Surrogate-model predictions

compound; functional; remark; result
film of cubic ZrB12(111) on cubic TaC(100); surrogate r2SCAN+rVV10; -; ideal work of separation (W_sep) 2.98 J/m2
film of tetragonal CuAl2(101) on scheelite-type HfGeO4(001); surrogate r2SCAN+rVV10; this method failed a lab check: work of separation; ideal work of separation (W_sep) 1.25 J/m2
film of fcc Au(111) on orthorhombic CuTe(001); surrogate r2SCAN+rVV10; -; ideal work of separation (W_sep) 0.7 J/m2
film of orthorhombic ZrPtGe(001) on rock-salt PaAs(100); surrogate r2SCAN+rVV10; -; ideal work of separation (W_sep) 2.56 J/m2
film of L12 CuAu3(100) on defect chalcopyrite ZnAl2Se4(001); surrogate r2SCAN+rVV10; this method failed a lab check: work of separation; ideal work of separation (W_sep) 1.45 J/m2
film of hexagonal MgB2(0001) on zircon-type YVO4(100); surrogate r2SCAN+rVV10; this method failed a lab check: work of separation; ideal work of separation (W_sep) 0.89 J/m2
P63/mcm Nb5N6(0001) on P63/mmc BaAgP(0001); surrogate r2SCAN+rVV10; this method failed a lab check: work of separation; ideal work of separation (W_sep) 1.77 J/m2
P63/mmc Ta2GaC(0001) on C2/c BiVO4(110); surrogate r2SCAN+rVV10; this method failed a lab check: work of separation; ideal work of separation (W_sep) 2.85 J/m2
P63/mmc Cr2AlC(0001) on Pm-3m LaB6(111); surrogate r2SCAN+rVV10; -; ideal work of separation (W_sep) 4.08 J/m2
film of β-Mo2N(100) on tetragonal ThOTe(001); surrogate r2SCAN+rVV10; this method failed a lab check: work of separation; ideal work of separation (W_sep) 1 J/m2
Rh(111) on LiYF4(112) (scheelite structure); surrogate r2SCAN+rVV10; this method failed a lab check: a work of adhesion's change between two substrates; separation work 0.59 J/m2
film of cubic LaMg(110) on rhombohedral KHoS2(10-14); surrogate r2SCAN+rVV10; this method failed a lab check: work of separation; ideal work of separation (W_sep) 1.21 J/m2